Machine-learning estimates, not calculations

Compound & Method & Remark & Work of separation (WoS) [J m-2] \\
\hline
Pnma HfSi(110) on I4/mmm In(001) & surrogate r2SCAN+rVV10 & - & 1.65 \\
KAgO (110)/hexagonal CdS (10-10) & surrogate r2SCAN+rVV10 & - & 0.45 \\
NbO (110)/MgGeP$_2$ (100) & surrogate r2SCAN+rVV10 & this method failed a lab check: work of separation & 1.9 \\
Tc (10-10)/Zr$_3$Al$_3$C$_5$ (0001) & surrogate r2SCAN+rVV10 & - & 3.48 \\